# ML estimates for known or invented materials (not first-principles results)

Hf(0001) on OsO2(101) (rutile structure) / ML-r²SCAN+rVV10 (remark: this method failed a lab check) / ideal work of separation: 5.7 J/m2
IBr in I41/amd, hydrogen interstitial defect (H_i), growth conditions giving the lowest defect formation energy / ML-r²SCAN+rVV10 with HSE06 band edges (remark: further charges may be stable) / defect formation enthalpy with the Fermi energy at midgap: 1.2 eV
amorphous N57Sr31H12 at 2.571 g/cm³ / ML-r²SCAN+rVV10 (remark: a learned potential made the glass) / E_form: -0.8 eV atom⁻¹
Ca3Y2Al13Ni6 in P6/mmm, (0001) surface / ML-PBEsol / work function: 3.6 eV
ScZrI2 in Fm-3m, (331) slab / ML-r2SCAN / specific surface energy: 0.1 J/m2
Mo alloyed with Mn (T = 850 K) / ML-r2SCAN / Gibbs energy of GB segregation: -0.4 eV
SrAu4 in Cmcm / ML-r2SCAN / B_0: 85 GPa
SiO2/HfO2 (amorphous, oxide dipole layer with Ga/Sn = 50/50) / ML-r2SCAN (remark: a learned potential made the glass; this method failed a lab check; the HfO2 is largely crystalline) / shift in threshold voltage: 0.04 V
trigonal Si3N4(10-10) with a cubic Bi2Ir2O7(111) overlayer / ML-r²SCAN+rVV10 (remark: this method failed a lab check) / ideal work of separation: 2.7 J/m2
AuGa/diamond(001) metal-semiconductor junction / ML-r²SCAN with HSE06 band edges (remark: this method failed a lab check) / E_c − E_F at the interface: 4.7 eV
Na2NbWO6 in R-3 / ML-PBEsol / room-temperature resistivity: 13 μΩ cm
Al2GeTe in I-42d, neutral vacant aluminum site (Va_Al), Al-rich chemical potentials / ML-r2SCAN / defect formation energy: 2.5 eV
Y2ScRuO6 in P21/c / ML-r²SCAN+U / formation energy per atom: -3.2 eV atom⁻¹
NaInSe2 in R-3m, fluorine incorporated on the selenium sublattice (F_Se) / ML-r²SCAN with HSE06 band edges (remark: further charges may be stable) / charge-state transition level (+/0) referenced to the VBM: 1.8 eV
film of tetragonal La2O2Te(103) on hexagonal SrAgP(10-14) / ML-r²SCAN+rVV10 with HSE06 band edges / valence-band edge of La2O2Te above that of SrAgP: -1.4 eV
La6InGe2 in P63/mmc / ML-r2SCAN / B_0: 43 GPa